{"compound": "YCoRu2Rh2", "space_group": "Imm2, no. 44", "system": "(0 3 1) surface", "method": "ML-r²SCAN", "work function [eV]": 4.12}
{"compound": "Nb(110)/monolayer MoTe2 contact", "method": "ML-r2SCAN+rVV10 with HSE06 band edges", "remark": "this method failed a lab check", "electron barrier [eV]": 0.62}
{"compound": "ZnIn2TeSe3", "space_group": "P1", "system": "Sb on Se's site", "method": "ML-DD-RSH-CAM", "remark": "further charges may be stable", "transition level above valence band (0/-1) [eV]": 1.15}
{"compound": "Sr3SnS4", "space_group": "P21/c", "method": "ML-r²SCAN", "predicted band gap [eV]": 1.82}
{"compound": "AlAs0.375Sb0.625/In0.75Al0.25As0.75Sb0.25 interface (substrate: AlAs0.25Sb0.75(001))", "method": "ML-HSE06 with spin–orbit coupling", "remark": "this method failed a lab check", "electron barrier from the first layer into the second [eV]": -0.77}
{"compound": "Rh(001)/antifluorite-structured Na2O(111) interface", "method": "ML-r2SCAN+rVV10 with HSE06 band edges", "electron barrier [eV]": 2.52}
{"compound": "BaCaMg2In3Ga3Rh2", "space_group": "P3m1, no. 156", "method": "ML-r²SCAN", "resistivity at 300 K [μΩ cm]": 25.9}
{"compound": "Pb2NpO4", "space_group": "I4/mmm, no. 139", "method": "ML-r²SCAN", "hole mass [m_e]": 9.3}
{"compound": "Pd(001)/rutile-structured MgF2(110) interface", "method": "ML-r2SCAN+rVV10", "remark": "this method failed a lab check", "work of separation [J/m²]": 0.64}
{"compound": "YS on AlN(10-10)", "method": "ML-r2SCAN with HSE06 band edges", "remark": "this method failed a lab check", "electron barrier [eV]": 2.14}
{"compound": "La2Al14Si2Ag6Pd5", "space_group": "P-3m1, no. 164", "method": "ML-r²SCAN", "energy of formation [eV per atom]": -0.50}
{"compound": "Cs2Ag2ZrSe4", "space_group": "C222, no. 21", "method": "ML-r2SCAN+rVV10", "hole mass [m_e]": 1.00}
{"compound": "Na12NpMn3Cl22", "space_group": "Fm-3m, no. 225", "method": "ML-r2SCAN+U+rVV10", "hole mass [m_e]": 20.2}
{"compound": "NaBiSiO4", "space_group": "Pna2_1, no. 33", "method": "ML-r²SCAN", "shear modulus [GPa]": 32.9}
{"compound": "Hf28Si7.2Ca4.8O29.4N30.6 glass", "method": "ML-r²SCAN", "remark": "a learned potential made the glass", "static dielectric constant": 19.7}
{"compound": "VCoSi on InAs(001)", "method": "ML-r²SCAN", "interface energy [J/m²]": 1.66}
{"compound": "rhombohedral Al2O3(01-12) contacted by α-Pt2Si(101)", "method": "ML-r2SCAN+rVV10 with HSE06 band edges", "remark": "this method failed a lab check", "electron barrier [eV]": 4.39}
{"compound": "Ca3P6O6N8", "space_group": "P-3, no. 147", "system": "neutral phosphorus monovacancy, P-rich", "method": "ML-r²SCAN", "defect formation energy [eV]": 8.20}
{"compound": "Ca2TeF2", "space_group": "P1, no. 1", "method": "ML-r²SCAN", "predicted band gap [eV]": 2.74}
{"compound": "ThZrTi4Tl2Mo2", "space_group": "P4/nmm, no. 129", "method": "ML-r2SCAN+rVV10", "shear modulus [GPa]": 45.4}
{"compound": "Sr6Ti4In3Mo3O24", "space_group": "C2/m, no. 12", "system": "(1 0 3) surface", "method": "ML-r2SCAN+U", "surface energy [J/m²]": 1.29}
{"compound": "Zr3TiO8", "space_group": "I-42m, no. 121", "system": "interstitial oxygen, in the growth that favours it most", "method": "ML-r2SCAN with HSE06 band edges", "remark": "further charges may be stable", "formation energy with Fermi level in mid gap [eV]": 2.38}
{"compound": "Ge2O3F2", "space_group": "Cmmm, no. 65", "system": "(0 0 1) surface", "method": "ML-r2SCAN+U+rVV10", "ionization potential [eV]": 9.17}
{"compound": "HgGa2Si5", "space_group": "C2/m", "method": "ML-r²SCAN", "predicted band gap [eV]": 0.04}
{"compound": "Sr3Ti6Fe4Ge8", "space_group": "I4/mmm, no. 139", "method": "ML-r²SCAN", "remark": "without LO-TO splitting", "top optical phonon [cm⁻¹]": 321}
{"compound": "magnesium hafnium tantalum oxide glass (Mg0.34Hf0.34Ta0.32O1.82)", "method": "ML-r2SCAN+rVV10", "remark": "a learned potential made the glass", "density [g/cm³]": 7.48}
{"compound": "RhGa on AlN(10-10)", "method": "ML-r2SCAN with HSE06 band edges", "remark": "this method failed a lab check", "electron barrier [eV]": 2.85}
{"compound": "BaPd2", "space_group": "Fd-3m, no. 227", "system": "(1 1 1) surface", "method": "ML-r²SCAN", "adsorption energy of F by r2SCAN [eV]": -2.41}
{"compound": "Rb2KSbF6", "space_group": "Fm-3m, no. 225", "method": "ML-HSE06", "electronic permittivity": 2.15}
{"compound": "HgCdGeO4", "space_group": "Cmcm, no. 63", "system": "(0 1 0) surface", "method": "ML-r²SCAN", "surface energy [J/m²]": 0.62}
{"compound": "SrCaZnBi2", "space_group": "Cmc2_1, no. 36", "system": "(1 1 0) surface, from the bulk band edges", "method": "ML-r2SCAN+rVV10", "ionization potential [eV]": 3.09}
{"compound": "CsRbSe", "space_group": "P6_3/mmc, no. 194", "method": "ML-r2SCAN+rVV10", "predicted band gap [eV]": 2.34}